{"compound": "CeAuGe", "space_group": "P4/nmm, #129", "method": "ML-r²SCAN", "fractional change in magnetic moment per fractional change in volume": 0.2}